formula  symmetry  system  method  remark  result
Rh₈SbTe₂  Immm, No. 71  (011)-oriented surface  ML-r²SCAN  -  work function 4.52 eV
ZrO₂(111) [Fm3̄m] covered by CaAg(111) [Cmcm], fit 2  -  -  ML-r2SCAN+rVV10 with HSE06 band edges  this method failed a lab check  Schottky barrier Φn 0.53 eV
SrPbSBrCl  P1̄, No. 2  -  ML-r²SCAN  -  B0 24.8 GPa
Sr3Ga2P4  C2/c  Ge on P's site, in the growth that favours it most  ML-r2SCAN with HSE06 band edges  further charges may be stable  defect formation energy E^f for a mid-gap Fermi level 0.78 eV
C₁₆H₁₇NO₅S  P1̄, No. 2  -  ML-r2SCAN+rVV10  -  estimated band gap 2.96 eV
C2H6MnO6P2  P-1  -  ML-r²SCAN  -  κL (avg., isotopically pure, 300 K, r2SCAN-BTE) 2.18 W/m-K
AgRu gate electrode on a-ZrO₂  -  -  ML-r²SCAN  a learned potential made the glass  work per unit area to separate the interface without relaxation 0.60 J m⁻²
ZrSn2Ge3F18  P4/n  interstitial Ge  ML-DD-RSH-CAM  further charges may be stable  ε(0/-) − Ev 5.22 eV